Calculated results with some random noise added

## low quartz (silicon(IV) oxide), (N<sub>O</sub>–N<sub>O</sub>) defect complex
approximate HSE06 results
remark: the host may rearrange around N_O–N_O(0); N_O–N_O(0) may not be converged
(0/−) acceptor level above the valence band: 4.74 eV

## monoclinic hafnium(IV) oxide [P2<sub>1</sub>/c, #14], (N<sub>i</sub>–Sn<sub>Hf</sub>) defect complex
approximate HSE06 results
(−/3−) transition level above the valence band: 4.05 eV

## beta-gallium sesquioxide [C2/m, #12], (Li<sub>i</sub>–C<sub>O</sub>) defect complex
approximate HSE06 results
remark: the host may rearrange around C_O–Li_i(+3); the host may rearrange around C_O–Li_i(+4)
(4+/3+) transition level above the valence band: 1.53 eV